It is known that AgTmBaS3 (C2/m) has an ML-estimated forbidden gap of 2.55 eV.

It is known that Bi4Te1.5Si1.5O12 has an ML-estimated forbidden gap of 3.24 eV.

It is known that Ag3PSe4 has an ML-estimated forbidden gap of 1.70 eV.

It is known that Er3Si1.8C1.2O10F (P21/c) has an ML-estimated forbidden gap of 6.96 eV.

It is known that BaGdAgTe3 has an ML-estimated forbidden gap of 1.18 eV.

It is known that YPSe has an ML-estimated forbidden gap of 0.07 eV.

It is known that Al0.91In0.09As0.75Sb0.25 has an ML-estimated forbidden gap of 1.59 eV.

It is known that HgSc1.97Lu0.03S4 has an ML-estimated forbidden gap of 0.88 eV.

It is known that CuNaK2O4 has an ML-estimated forbidden gap of 1.98 eV.

It is known that GaSnMgN3 has an ML-estimated forbidden gap of 2.96 eV.

It is known that Al0.35Mn0.65N (P63mc) has an ML-estimated forbidden gap of 1.68 eV.

It is known that Li2Bi2SiTe6 (Cc) has an ML-estimated forbidden gap of 0.49 eV.

It is known that SnAlAsSe has an ML-estimated forbidden gap of 0.81 eV.

It is known that Fe3KO5 (P212121) has an ML-estimated forbidden gap of 2.05 eV.

It is known that MgS0.99Te0.01 (Fm-3m) has an ML-estimated forbidden gap of 5.15 eV.

It is known that V3S2NO11 has an ML-estimated forbidden gap of 2.00 eV.